Output of a DFT surrogate (not simulated directly).

We ran ML-r²SCAN on NaCu₂PO₄ (Pmn2₁, no. 31) and found that its r2SCAN electronic dielectric constant is 3.5.